Estimates from a network trained on simulations (not first-principles results):

With ML-HSE06, we obtain for Sr$_{6}$Te$_{3}$SeS$_{2}$(10$\bar{1}$) surface (space group C2/m) (from the bulk band edges) an ionization potential of 4.8 eV. With ML-r2SCAN, we obtain for Sr$_{2}$ScHfO$_{6}$ (space group C2/m) a modulus of rigidity (G) of 63 GPa. With ML-r2SCAN+rVV10 with HSE06 band edges, we obtain for substitutional arsenic on the selenium site (As$_{Se}$) in NaYMgCd$_{2}$Se$_{5}$ (space group Cc) (remark: further charges may be stable) a charge-state transition level (-/0) referenced to the VBM of 0.8 eV. With an ML model of a dielectric-dependent hybrid + SOC, we obtain for a Sr$_{0.5}$Pb$_{0.5}$TiO$_{3}$/CaSnO$_{3}$ heterostructure on a (001) GdScO$_{3}$ substrate (remark: this method failed a lab check) an E$_{c}$(second layer) - E$_{c}$(first layer) of 0.5 eV. With ML-r2SCAN, we obtain for molybdenum-tungsten-silicon glass (65 at.% Mo, 24 at.% W and 11 at.% Si) (remark: a learned potential made the glass; the modulus is about 15% above a fully relaxed glass's) a Young's modulus (Y) of 196 GPa. With ML-r2SCAN+U, we obtain for Na2Ni3F8 (space group C2/m) a heat of formation of -2.5 eV/atom. Calculations on the Pm$\bar{3}$m RuAl(110)/I$\bar{4}$2d AgAlSe$_{2}$(103) interface with ML-r2SCAN+rVV10 (remark: this method failed a lab check) yield a work of separation of 1.9 J/m2. With ML-r2SCAN+rVV10 with HSE06 band edges, we obtain for a Ga(010)/Ti-terminated CaTiO$_{3}$(010) stack an n-type SBH of 0.4 eV. With ML-r2SCAN, we obtain for MgCoO$_{2}$(010) surface (space group Cmc2$_{1}$) an ionization potential of 4.0 eV. With ML-r2SCAN, we obtain for Sr in dilute solid solution in W (space group Im$\bar{3}$m) a dissolution energy from the elemental solute of 6.3 eV. Calculations on TiNiSi-type MnCoGe(101) surface with ML-r2SCAN yield a surface energy γ of 1.5 J/m2. With ML-r2SCAN, we obtain for U$_{3}$Pb$_{5}$I$_{5}$Br$_{3}$F$_{11}$ (space group P$\bar{1}$) an electron effective mass of 5 m₀. Calculations on Li$_{3}$Ca$_{14}$Ga$_{3}$Co$_{24}$Ge$_{21}$C$_{4}$(001) surface (space group I4mm) with ML-r2SCAN+rVV10 yield a surface energy γ of 0.7 J/m2. With ML-r2SCAN, we obtain for Au3La on amorphous SiO2 (remark: a learned potential made the glass; this method failed a lab check) an effective work function of 3.5 eV. Calculations on Pa3Mn4Cr3Ni3O (space group P-3m1) with ML-r2SCAN yield a heat of formation of -0.4 eV/atom. With ML-GW (G₀W₀@r2SCAN), we obtain for Cs$_{6}$As$_{2}$TeSe$_{3}$S$_{4}$ (space group Cm) a predicted bandgap of 3.4 eV. Calculations on substitutional fluorine on the selenium site (F$_{Se}$) in kesterite Ag$_{2}$ZnSiSe$_{4}$ with ML-HSE06 (remark: further charges may be stable) yield a charge-state transition level (0/+) referenced to the VBM of 1.8 eV. Calculations on amorphous Sr56Lu36Si8 oxynitride with 50% N with ML-r2SCAN+rVV10 (remark: a learned potential made the glass) yield a formation energy per atom (E$_{form}$) of -2.2 eV/atom. Calculations on amorphous Ti39Ta36Sr25 oxide with ML-r2SCAN with HSE06's shift (remark: a learned potential made the glass; this method failed a lab check) yield a predicted Tauc optical gap of 4.4 eV. With ML-HSE06, we obtain for substitutional silicon on the gallium site (Si$_{Ga}$) in Cu$_{2}$GaAlTe$_{4}$ (space group I$\bar{4}$) (remark: further charges may be stable) a charge-state transition level (0/+) referenced to the VBM of 1.2 eV. With ML-r2SCAN+rVV10 with HSE06 band edges, we obtain for a R$\bar{3}$m Sb(0001)/Im$\bar{3}$ CoSb$_{3}$(110) Schottky contact (remark: this method failed a lab check) an n-type SBH of 0.6 eV. Calculations on H43C28Br3N6 (space group P1) with ML-r2SCAN+rVV10 yield a hole effective mass m$_{h}$* of 15 m₀. Calculations on the (11-23) surface of Sr2Mg3In (space group R-3m) with ML-r2SCAN yield a WF of 3.1 eV. With ML-r2SCAN, we obtain for SiO$_{2}$/HfO$_{2}$ (amorphous, oxide dipole layer with Tc/Ta = 75/25) (remark: a learned potential made the glass; this method failed a lab check; the HfO2 is largely crystalline) a ΔV$_{T}$ of -0.20 V.